At the ML-r2SCANh level, K₂Fe₂Si₂O₇(O₂) in P1̄ shows an estimated bandgap of 2.27 eV.